Estimated by a model fitted to DFT

{"formula": "wurtzite AlN", "sg": "P63mc", "case": "Ca on Al's site next to Ta on Al's site", "xc": "ML-HSE06", "binding energy Eb for Ca_Al (q = 0) + Ta_Al (q = +2) ⇌ (Ca_Al–Ta_Al) (q = +2) (energy released on pairing) [eV]": 0.37}
{"formula": "wurtzite GaN", "sg": "P63mc", "case": "As on Ga's site next to interstitial Cl", "xc": "ML-estimated HSE06", "binding energy Eb for As_Ga (q = +2) + Cl_i (q = -1) ⇌ (As_Ga–Cl_i) (q = +1) (energy released on pairing) [eV]": 1.42}
{"formula": "CuAu-type In0.5Ga0.5As", "case": "Si_In-Cd_Ga pair, alloy in an ordered configuration", "xc": "surrogate HSE06", "binding energy Eb for EF = Ev + Eg/2 (energy released on pairing) [eV]": 0.39}
{"formula": "m-HfO2", "case": "Be_i-Mn_Hf pair", "xc": "ML-estimated HSE06", "binding energy Eb for Mn_Hf (q = -2) + Be_i (q = +2) ⇌ (Mn_Hf–Be_i) (q = 0) (energy released on pairing) [eV]": 1.95}